{"formula": "monolayer BiOBr on VTe2", "xc": "ML-r2SCAN+rVV10 with HSE06 band edges", "remark": "this method failed a lab check", "electron barrier [eV]": -0.01}
{"formula": "TiN(100)/monolayer HfSe₂ junction", "xc": "ML-r2SCAN+rVV10 with HSE06 band edges", "remark": "this method failed a lab check", "electron barrier [eV]": 0.14}
{"formula": "monolayer WSSe (S side down) on Au(110)", "xc": "ML-r2SCAN+rVV10 with HSE06 band edges", "remark": "this method failed a lab check", "electron barrier [eV]": 0.48}
{"formula": "monolayer HfSe2 on Cd(0001)", "xc": "ML-r2SCAN+rVV10 with HSE06 band edges", "remark": "this method failed a lab check", "electron barrier [eV]": 0.18}
{"formula": "HfSiS/monolayer GaSe junction", "xc": "ML-r2SCAN+rVV10 with HSE06 band edges", "remark": "this method failed a lab check", "electron barrier [eV]": 1.40}
{"formula": "MoSi₂(110)/monolayer HfSe₂ junction", "xc": "ML-r2SCAN+rVV10 with HSE06 band edges", "remark": "this method failed a lab check", "electron barrier [eV]": 0.22}
{"formula": "PtTe/monolayer ZrNCl junction", "xc": "ML-r2SCAN+rVV10 with HSE06 band edges", "remark": "this method failed a lab check", "electron barrier [eV]": 0.29}
{"formula": "Ti(10-11)/monolayer ZrSe₂ junction", "xc": "ML-r2SCAN+rVV10 with HSE06 band edges", "remark": "this method failed a lab check", "electron barrier [eV]": 0.41}
{"formula": "IrTe₂/monolayer MoSe₂ junction", "xc": "ML-r2SCAN+rVV10 with HSE06 band edges", "remark": "this method failed a lab check", "electron barrier [eV]": 0.98}
{"formula": "NbS₂/monolayer PtS₂ junction", "xc": "ML-r2SCAN+rVV10 with HSE06 band edges", "remark": "this method failed a lab check", "electron barrier [eV]": 1.78}
{"formula": "Sb(01-12)/monolayer MoSi₂N₄ junction", "xc": "ML-r2SCAN+rVV10 with HSE06 band edges", "remark": "this method failed a lab check", "electron barrier [eV]": 0.47}
{"formula": "Sb(01-12)/monolayer ZrSe₂ junction", "xc": "ML-r2SCAN+rVV10 with HSE06 band edges", "remark": "this method failed a lab check", "electron barrier [eV]": 0.23}
{"formula": "monolayer Bi2Se3 on Ca2N", "xc": "ML-r2SCAN+rVV10 with HSE06 band edges", "remark": "this method failed a lab check", "electron barrier [eV]": -0.71}
{"formula": "Ga(010)/monolayer WSi₂N₄ junction", "xc": "ML-r2SCAN+rVV10 with HSE06 band edges", "remark": "this method failed a lab check", "electron barrier [eV]": 1.43}
{"formula": "Cu₃Au(111)/monolayer MoS₂ junction", "xc": "ML-r2SCAN+rVV10 with HSE06 band edges", "remark": "this method failed a lab check", "electron barrier [eV]": 0.50}
{"formula": "PdBi₂/monolayer MoSe₂ junction", "xc": "ML-r2SCAN+rVV10 with HSE06 band edges", "remark": "this method failed a lab check", "electron barrier [eV]": 0.39}
{"formula": "monolayer GaS on Cu(111)", "xc": "ML-r2SCAN+rVV10 with HSE06 band edges", "remark": "this method failed a lab check", "electron barrier [eV]": 0.55}
{"formula": "V(110)/monolayer SnS₂ junction", "xc": "ML-r2SCAN+rVV10 with HSE06 band edges", "remark": "this method failed a lab check", "electron barrier [eV]": 1.04}
{"formula": "monolayer GaTe on Td-MoTe2", "xc": "ML-r2SCAN+rVV10 with HSE06 band edges", "remark": "this method failed a lab check", "electron barrier [eV]": 1.21}
{"formula": "1T-TaS₂/monolayer Bi₂Te₃ junction", "xc": "ML-r2SCAN+rVV10 with HSE06 band edges", "remark": "this method failed a lab check", "electron barrier [eV]": 0.06}
{"formula": "Ta(0001)/monolayer BiOCl junction", "xc": "ML-r2SCAN+rVV10 with HSE06 band edges", "remark": "this method failed a lab check", "electron barrier [eV]": -0.59}
{"formula": "TaSe₂/monolayer α-In₂Se₃ (octahedral In down) junction", "xc": "ML-r2SCAN+rVV10 with HSE06 band edges", "remark": "this method failed a lab check", "electron barrier [eV]": 0.25}
{"formula": "TiC(100)/monolayer h-BN junction", "xc": "ML-r2SCAN+rVV10 with HSE06 band edges", "remark": "this method failed a lab check", "electron barrier [eV]": 3.08}
{"formula": "IrO₂(110)/monolayer antimonene junction", "xc": "ML-r2SCAN+rVV10 with HSE06 band edges", "remark": "this method failed a lab check", "electron barrier [eV]": 0.81}
{"formula": "Cu(111)/monolayer BiOCl junction", "xc": "ML-r2SCAN+rVV10 with HSE06 band edges", "remark": "this method failed a lab check", "electron barrier [eV]": -0.25}
{"formula": "monolayer WSSe (S side down) on PdTe2", "xc": "ML-r2SCAN+rVV10 with HSE06 band edges", "remark": "this method failed a lab check", "electron barrier [eV]": 0.77}
{"formula": "Pt(110)/monolayer Bi₂Te₃ junction", "xc": "ML-r2SCAN+rVV10 with HSE06 band edges", "remark": "this method failed a lab check", "electron barrier [eV]": -0.45}
{"formula": "monolayer MoSSe (Se side down) on Cd(0001)", "xc": "ML-r2SCAN+rVV10 with HSE06 band edges", "remark": "this method failed a lab check", "electron barrier [eV]": 0.49}
{"formula": "Ir(110)/monolayer MoSSe (S side down) junction", "xc": "ML-r2SCAN+rVV10 with HSE06 band edges", "remark": "this method failed a lab check", "electron barrier [eV]": 0.74}
{"formula": "Td-WTe₂/monolayer WSSe (Se side down) junction", "xc": "ML-r2SCAN+rVV10 with HSE06 band edges", "remark": "this method failed a lab check", "electron barrier [eV]": 1.26}
{"formula": "1T-TaSe₂/monolayer BiOBr junction", "xc": "ML-r2SCAN+rVV10 with HSE06 band edges", "remark": "this method failed a lab check", "electron barrier [eV]": 0.17}
{"formula": "monolayer GaSe on WSi2(110)", "xc": "ML-r2SCAN+rVV10 with HSE06 band edges", "remark": "this method failed a lab check", "electron barrier [eV]": 0.68}